Machine-learning estimates, not calculations

{"formula": "2H-tungsten diselenide", "case": "W_Se–Mo_W complex", "xc": "ML-estimated HSE06", "association energy for neutral pair from neutral constituents (energy released on pairing) [eV]": -0.09}
{"formula": "hexagonal lanthanum oxide", "sg": "No. 164", "case": "Na_i–P_La complex", "xc": "ML-estimated HSE06", "association energy for (P_La–Na_i) (q = +1) from P_La (q = 0) + Na_i (q = +1) (energy released on pairing) [eV]": 0.49}
{"formula": "HfSiO4", "sg": "I41/amd", "case": "Sn on Hf's site next to interstitial Fe", "xc": "ML-predicted HSE06", "association energy for E_F at the CBM (energy released on pairing) [eV]": -0.12}
{"formula": "zinc blende gallium arsenide", "sg": "No. 216", "case": "Cr_i–Cu_Ga complex", "xc": "ML-predicted HSE06", "association energy for (Cu_Ga–Cr_i) (q = -1) from Cu_Ga (q = -2) + Cr_i (q = +1) (energy released on pairing) [eV]": 0.99}
{"formula": "alpha-germanium", "case": "Na_i–Sb_Ge complex", "xc": "estimated HSE06", "association energy for E_F at the CBM (energy released on pairing) [eV]": -0.03}
{"formula": "anatase titanium dioxide", "sg": "No. 141", "case": "Si_O–Be_Ti complex", "xc": "surrogate HSE06", "association energy for neutral pair from neutral constituents (energy released on pairing) [eV]": 5.59}
{"formula": "tungstenite (tungsten disulfide)", "sg": "No. 194", "case": "K_i–H_i complex", "xc": "ML-HSE06", "association energy for E_F at the CBM (energy released on pairing) [eV]": 0.94}
{"formula": "ceria (CeO2)", "sg": "Fm-3m", "case": "Ta on Ce's site next to interstitial Ni", "xc": "surrogate HSE06", "association energy for (Ta_Ce–Ni_i) (q = 0) from Ta_Ce (q = 0) + Ni_i (q = 0) (energy released on pairing) [eV]": 0.75}
{"formula": "zinc blende ZnS", "sg": "No. 216", "case": "vanadium interstitial complexed with a S vacancy", "xc": "estimated HSE06", "association energy for (V_S–vanadium_i) (q = -1) from V_S (q = -1) + vanadium_i (q = 0) (energy released on pairing) [eV]": 2.41}
{"formula": "baddeleyite (zirconia)", "case": "Mg_Zr–Fe_Zr complex", "xc": "surrogate HSE06", "association energy for (Fe_Zr–Mg_Zr) (q = -1) from Fe_Zr (q = -1) + Mg_Zr (q = 0) (energy released on pairing) [eV]": 0.67}
{"formula": "InGaZnO4 (IGZO)", "sg": "No. 10", "case": "Li_Ga–Be_In complex, alloy in an ordered configuration", "xc": "surrogate HSE06", "association energy for (Be_In–Li_Ga) (q = -2) from Be_In (q = -1) + Li_Ga (q = -1) (energy released on pairing) [eV]": 0.18}
{"formula": "diamond (carbon)", "case": "Si_C–Cl_C complex", "xc": "estimated HSE06", "association energy for (Cl_C–Si_C) (q = -1) from Cl_C (q = -1) + Si_C (q = 0) (energy released on pairing) [eV]": 0.76}
{"formula": "4H-silicon carbide", "case": "Sn_C–P_C complex", "xc": "estimated HSE06", "association energy for neutral pair from neutral constituents (energy released on pairing) [eV]": -0.23}
{"formula": "wurtzite gallium nitride", "case": "Ga_i–W_Ga complex", "xc": "ML-estimated HSE06", "association energy for neutral pair from neutral constituents (energy released on pairing) [eV]": 2.19}
{"formula": "baddeleyite-type hafnium oxide", "case": "Nb_Hf–F_O complex", "xc": "ML-HSE06", "association energy for E_F at midgap (energy released on pairing) [eV]": -0.31}
{"formula": "cubic Y2O3", "sg": "Ia-3", "case": "C on O's site next to interstitial Li", "xc": "estimated HSE06", "association energy for (C_O–Li_i) (q = +5) from C_O (q = +4) + Li_i (q = +1) (energy released on pairing) [eV]": -0.73}
{"formula": "wurtzite aluminum nitride", "case": "Li_Al–As_N complex", "xc": "ML-predicted HSE06", "association energy for (As_N–Li_Al) (q = +1) from As_N (q = +1) + Li_Al (q = 0) (energy released on pairing) [eV]": 3.62}
{"formula": "zinc blende SiGe", "case": "Be_i–As_Si complex, alloy in an ordered configuration", "xc": "estimated HSE06", "association energy for (As_Si–Be_i) (q = +1) from As_Si (q = +1) + Be_i (q = 0) (energy released on pairing) [eV]": 0.16}
{"formula": "diamond cubic silicon", "sg": "No. 227", "case": "Zn_Si–Au_Si complex", "xc": "ML-HSE06", "association energy for (Au_Si–Zn_Si) (q = 0) from Au_Si (q = 0) + Zn_Si (q = 0) (energy released on pairing) [eV]": 1.68}
{"formula": "MgO", "sg": "Fm-3m", "case": "Nb on Mg's site next to interstitial F", "xc": "estimated HSE06", "association energy for (Nb_Mg–F_i) (q = +2) from Nb_Mg (q = +3) + F_i (q = -1) (energy released on pairing) [eV]": 1.57}
{"formula": "alpha-quartz silica", "sg": "No. 154", "case": "Nb_Si–Ga_Si complex", "xc": "ML-predicted HSE06", "association energy for (Ga_Si–Nb_Si) (q = +1) from Ga_Si (q = 0) + Nb_Si (q = +1) (energy released on pairing) [eV]": 0.4}
{"formula": "2H-MoS2", "sg": "P63/mmc", "case": "C on Mo's site next to O on S's site", "xc": "ML-predicted HSE06", "association energy for E_F at the VBM (energy released on pairing) [eV]": 0.3}
{"formula": "zinc blende indium phosphide", "case": "Fe_i–As_P complex", "xc": "ML-estimated HSE06", "association energy for neutral pair from neutral constituents (energy released on pairing) [eV]": 0.11}
{"formula": "β-gallium oxide", "case": "vanadium interstitial complexed with a Ga vacancy", "xc": "estimated HSE06", "association energy for (V_Ga–vanadium_i) (q = +2) from V_Ga (q = -1) + vanadium_i (q = +3) (energy released on pairing) [eV]": 4.22}
{"formula": "cubic BAs", "sg": "F-43m", "case": "Al on B's site next to Al on B's site", "xc": "surrogate HSE06", "association energy for neutral pair from neutral constituents (energy released on pairing) [eV]": -0.14}
{"formula": "zinc-blende AlAs", "sg": "F-43m", "case": "S on As's site next to Si on Al's site", "xc": "ML-estimated HSE06", "association energy for E_F at the VBM (energy released on pairing) [eV]": -0.64}
{"formula": "wurtzite ZnO", "sg": "P63mc", "case": "Re on Zn's site next to interstitial Li", "xc": "ML-estimated HSE06", "association energy for (Re_Zn–Li_i) (q = +4) from Re_Zn (q = +3) + Li_i (q = +1) (energy released on pairing) [eV]": -1.49}
{"formula": "zinc-blende CdTe", "sg": "F-43m", "case": "Si on Te's site next to Si on Te's site", "xc": "ML-estimated HSE06", "association energy for E_F at midgap (energy released on pairing) [eV]": 0.8}
{"formula": "bixbyite indium oxide", "case": "Be_In–As_O complex", "xc": "estimated HSE06", "association energy for (As_O–Be_In) (q = 0) from As_O (q = +1) + Be_In (q = -1) (energy released on pairing) [eV]": 1.89}
{"formula": "Si2N2O (disilicon dinitride oxide)", "sg": "No. 36", "case": "F_i–Ta_Si complex", "xc": "surrogate HSE06", "association energy for (Ta_Si–F_i) (q = -2) from Ta_Si (q = -1) + F_i (q = -1) (energy released on pairing) [eV]": 0.94}
{"formula": "h-boron nitride", "case": "Sr_B–P_B complex", "xc": "surrogate HSE06", "association energy for (P_B–Sr_B) (q = -2) from P_B (q = -1) + Sr_B (q = -1) (energy released on pairing) [eV]": 0.84}
{"formula": "theta-Al2O3", "sg": "C2/m", "case": "Te on O's site next to interstitial K", "xc": "ML-predicted HSE06", "association energy for neutral pair from neutral constituents (energy released on pairing) [eV]": 0.29}